Within an ML model of a dielectric-dependent hybrid + SOC, the AgTaO3–PbSnO3 heterointerface grown on La0.5Y0.5Ga0.25Sc0.75O3(001) (remark: this method failed a lab check) is found to have a conduction band offset of the second layer with respect to the first layer of -0.1 eV.
rhombohedral LaMg4GaO7 [R3m] was studied in ML-r2SCAN, where its ΔE_f equals -2.9 eV atom⁻¹.
Within ML-r2SCAN, amorphous Hf95Ni5 oxide (remark: a learned potential made the glass) is found to have a dielectric constant κ (static) of 19.
the Nb (110)–diamond-type C (001) interface was studied in ML-r2SCAN+rVV10 with HSE06 band edges, where its barrier height Φ_Bn equals 4.2 eV.
Within ML-r2SCAN with HSE06 band edges, substitutional Rh on the Ga site (Rh_Ga) in orthorhombic Ga4SnO7 [Pmn21] (remark: further charges may be stable) is found to have a charge-state transition level (-1/0) referenced to the VBM of 2.9 eV.
Within ML-PBEsol+U, cubic CaMg3O4 [Pm-3n] (remark: without LO-TO splitting) is found to have a highest optical phonon frequency at Γ of 560 cm-1.
triclinic B2Sn4O11 [P-1] was studied in ML-r2SCAN+rVV10, quasi-harmonic to first order, where its α_V/3 at room temperature (r2SCAN) equals 3 10⁻⁶/K.
Within ML-r2SCAN, the PdSb–amorphous HfO2 interface, interfacial oxygen 2 nm⁻² (remark: a learned potential made the glass; this method failed a lab check) is found to have a Φ_m,eff of 5.1 eV.
Within ML-HSE06 on a learned potential's paths, Mo vacancy diffusion in monoclinic BaMo3(BO3)4 [C2] (ion charge: 2, path: the easiest) is found to have an E_mig of 2.3 eV.
Within ML-r2SCAN+rVV10 with HSE06 band edges, a film of TiSi2 (010) (Fddd) on InP (100) (F-43m) (remark: this method failed a lab check) is found to have a barrier height Φ_Bn of 0.6 eV.
Within ML-r2SCAN+rVV10, ZnGaPS [Pbcn] is found to have an effective hole mass of 0.5 m0.
A (102) slab of tetragonal Ca2SiSe4 [I-4] was studied in ML-r2SCAN+rVV10, where its surface energy σ equals 0.6 J m-2.